Within ML-r2SCAN+rVV10, ScS3 (P21/m) is found to have a Poisson ratio of 0.269.
WNi5Zn4 (P4/mmm) was studied in ML-r²SCAN, where its Poisson ratio equals 0.309.
TiCuAg (P-6m2) was studied in ML-r²SCAN, where its Poisson ratio equals 0.341.
Within ML-r²SCAN, BaAgZn2Ga2 (P-3m1) is found to have a Poisson ratio of 0.280.
Zr2Zn16Ge (R3m) was studied in ML-r²SCAN, where its Poisson ratio equals 0.259.
Within ML-r²SCAN, Fe4Co7Ni5Au (Fmm2) is found to have a Poisson ratio of 0.318.
TiMnCo4 (F-43m) was studied in ML-r²SCAN, where its Poisson ratio equals 0.356.
Within ML-r²SCAN, Sr4Mg3Al5 (P63/mmc) is found to have a Poisson ratio of 0.201.
ScMgAgIn (F-43m) was studied in ML-r²SCAN, where its Poisson ratio equals 0.316.
Mg2Au8Sb (C2/m) was studied in ML-r²SCAN, where its Poisson ratio equals 0.409.
Within ML-r²SCAN, LaTa2Al3 (I4/mmm) is found to have a Poisson ratio of 0.265.
Y2CoGa8 (P4/mmm) was studied in ML-r²SCAN, where its Poisson ratio equals 0.244.
Within ML-r2SCAN+rVV10, Ca12AgAs4Pt (P-62m) is found to have a Poisson ratio of 0.264.
LaPt2Pr7 (I4/mmm) was studied in ML-r²SCAN, where its Poisson ratio equals 0.307.
Within ML-r²SCAN, Mg3Ta2Ti12Ru13 (Cm) is found to have a Poisson ratio of 0.284.
Mg3Sc2In6Cu12Si7 (I-42m) was studied in ML-r²SCAN, where its Poisson ratio equals 0.268.
CrMnIr6 (P4/mmm) was studied in ML-r²SCAN, where its Poisson ratio equals 0.235.
Within ML-r²SCAN, Ge5W4Fe (P4/mmm) is found to have a Poisson ratio of 0.288.
Th6Mg3CrSe13 (Fddd) was studied in ML-r²SCAN, where its Poisson ratio equals 0.312.
KSn(Pt2O4)F (P21/c) was studied in ML-r2SCAN+rVV10, where its Poisson ratio equals 0.310.
Within ML-r²SCAN, Ba6ZnIn3 (P21/m) is found to have a Poisson ratio of 0.265.
Pd3Si (C2/m) was studied in ML-r²SCAN, where its Poisson ratio equals 0.361.
Within ML-r²SCAN, ScAg3IrPd6Au29 (P4/mmm) is found to have a Poisson ratio of 0.423.
CaTi6Al3O4 (P-3) was studied in ML-r²SCAN, where its Poisson ratio equals 0.252.
Within ML-r²SCAN, Sr2CuPt3Mn4 (P-4m2) is found to have a Poisson ratio of 0.330.
Within ML-r2SCAN+rVV10, Y2O2Se (yttrium oxyselenide) (P63/mmc) is found to have a Poisson ratio of 0.270.
Ni6GaSb (C2/m) was studied in ML-r²SCAN, where its Poisson ratio equals 0.343.
Within ML-r2SCAN+rVV10, ZrNb(PO4)3 (R3c) is found to have a Poisson ratio of 0.319.
GaCu12Sn9Ge2 (R-3m) was studied in ML-r²SCAN, where its Poisson ratio equals 0.349.
Within ML-r²SCAN, Sc4V2SiNi10 (P4/mmm) is found to have a Poisson ratio of 0.328.
Ca10Nb7Sb3Te4 (I4/mcm) was studied in ML-r²SCAN, where its Poisson ratio equals 0.249.
PuZnIrRhO6 (Amm2) was studied in ML-r²SCAN, where its Poisson ratio equals 0.352.